ML-HSE06 + SOC gives the junction between Al₀.₂₅In₀.₇₅P and Ga₀.₂₅In₀.₇₅P, strained to In₀.₃₇₅Al₀.₆₂₅As (001) (remark: this method failed a lab check) an E_c(In₀.₇₅Ga₀.₂₅P) - E_c(In₀.₇₅Al₀.₂₅P) of -0.28 eV.
ML-r²SCAN+rVV10 predicts that monolayer h-BN on ZrSiTe has an unrelaxed work of separation W_sep of 0.25 J/m².
ML-r2SCAN meta-GGA predicts that a BeTi gate on amorphous SiO₂ (remark: a learned potential made the glass) has an unrelaxed work of separation of 3.13 J/m².
ML-r2SCAN meta-GGA predicts that a (100) slab of lutetium beryllium silicide Lu₂BeSi in P2₁/m, no. 11 has a surface formation energy of 1.09 J/m².
ML-HSE06 hybrid DFT gives AgTl₃Na₃BrCl₆ in C2, no. 5 a predicted bandgap energy of 3.79 eV.
ML-HSE06 hybrid DFT predicts that MnZn₂TeO₆ in P1, no. 1 has a high-frequency dielectric constant ε_∞ of 4.11.
ML-r2SCAN meta-GGA gives the (100) surface of V2MoRh in P4/mmm a surface formation energy of 2.83 J/m².
ML-r2SCAN meta-GGA gives CrMn6ZnTe2 in P4/mmm a predicted bandgap energy of 0.00 eV.
ML-r²SCAN+U predicts that the gadolinium nickel oxide Gd₂NiO₄ in I4/mmm, no. 139 has a m_h* of 0.85 m_0.
ML-r²SCAN+rVV10 gives the lanthanum zirconium oxide La₂ZrO₅ in Pnma, no. 62 (at 300 K) a monoisotopic lattice thermal conductivity of 3.8 W/(m·K).
ML-r2SCAN meta-GGA gives the gadolinium aluminum fluoride GdAlF₆ in R32, no. 155 a modulus of rigidity (G) of 33.6 GPa.
ML-r²SCAN+rVV10 predicts that C₆H₂Cl₃I in P3c1, no. 158 has a ΔH_f of 0.01 eV/atom.
ML-r2SCAN meta-GGA gives a (100) slab of Ag-Au compound Ag₂Au in Pnma, no. 62 a surface formation energy of 1.04 J/m².
ML-r2SCAN meta-GGA predicts that Cu₂Ta₄O₇F₈ in P2₁/m, no. 11 has a B_0 of 74 GPa.
ML-r²SCAN+D3 predicts that a-Ga₀.₂₇Ge₀.₅₇Te₀.₁₆ (remark: a learned potential made the glass) has a predicted electronic gap not counting tail states of 1.38 eV.
ML-r2SCAN meta-GGA predicts that the (110) surface of La2Sc2Zn17GaPt in I-4m2 has a work function φ of 3.88 eV.
ML-DD-RSH-CAM predicts that a substitutional S impurity at the N site in calcium cyanamide in R3̄m, no. 166 (remark: further charges may be stable) has a (+/0) CTL above the VBM of 3.69 eV.
ML-HSE06 hybrid DFT gives a substitutional Zn impurity at the Al site in beta-Al₂Ca₃N₄ (remark: further charges may be stable) a (+/0) CTL above the VBM of 0.25 eV.
ML-r2SCAN meta-GGA gives a (411) slab of titanium phosphide Ti₃P in P4₂/n, no. 86 a work function φ of 3.65 eV.
ML-HSE06 hybrid DFT gives CrSrSeO₆ in C2, no. 5 a high-frequency dielectric constant ε_∞ of 3.81.
ML-r2SCAN meta-GGA predicts that a RuO₂/BeTe(001) Schottky junction has an interface energy of -3.36 J/m².
ML-r²SCAN+rVV10 with HSE06 band edges predicts that Fm-3m Al(111) on R-3m RbSmSe2(10-14) (remark: this method failed a lab check; 4f levels left out) has a Schottky barrier to the conduction band of 0.77 eV.
ML-r2SCAN meta-GGA gives MgB2C2 in Ibam a modulus of rigidity (G) of 95 GPa.
ML-HSE06 hybrid DFT gives the zinc iron tantalum oxide Zn₄FeTaO₈ in Cmmm, no. 65 a high-frequency dielectric constant ε_∞ of 4.48.